ML-DFT (r2SCAN) predicts that La2ZnO2S2 [P42/nmc, #137] has a me* of 0.5 m0.

ML-r2SCAN+U predicts that CaFeScO4 [P4122, #91] (remark: without LO-TO splitting) has a maximum zone-center phonon frequency (no LO-TO splitting) of 675 1/cm.